Predictions of a model fitted to DFT for known or invented materials

ML-r2SCAN run on amorphous SiO2/HfO2 interface modified by an oxide layer of 75 at.% Zr and 25 at.% Mg on a cation basis (remark: a learned potential made the glass; this method failed a lab check; the HfO2 is largely crystalline) finished: V_t shift = -0.137 V
ML-r2SCAN run on Ba2Y2S5 (P63mc) finished: ΔE_f = -2.41 eV atom⁻¹
ML-r2SCAN run on LiMgGaF6 (P-1) finished: predicted VBM–CBM gap = 7.14 eV
ML-r2SCAN run on amorphous SiO2/HfO2 with an oxide layer of 75% Ti and 25% Th (remark: a learned potential made the glass; this method failed a lab check; the HfO2 is largely crystalline) finished: V_t shift = -0.137 V
ML-r2SCAN run on LiAg3Ti2O6 (C2/m), (001) surface finished: ionization energy = 4.45 eV
ML-r²SCAN+U run on FePbF4 (P-1) finished: average electron effective mass = 0.87 m₀
ML-r2SCAN run on PtAg6 (R-3m) finished: ΔE_f = 0.01 eV atom⁻¹
ML-r²SCAN with HSE06 band edges run on NiGe on CdTe(110) (remark: this method failed a lab check) finished: electron Schottky barrier = 0.23 eV